Surrogate-model predictions

Within surrogate r2SCAN+rVV10, CrSBr(001) (Pmmn) deposited on LaLuO₃(001) (Pnma) is found to have a work of separation W_sep of 0.37 J m⁻². C2/m Ga4GeO8(20-1) on R-3m Sb2Te3(0001) was studied in surrogate r2SCAN+rVV10, where its work of separation W_sep equals 0.32 J m⁻². Within surrogate r2SCAN+rVV10, Cmcm TaB(111) on P63/mmc Hf3Al3C5(0001) is found to have a work of separation W_sep of 3.57 J m⁻². Within surrogate r2SCAN+rVV10, P6/mmm VB2(10-11) on P63/mmc V2AlC(0001) is found to have a work of separation W_sep of 5.21 J m⁻².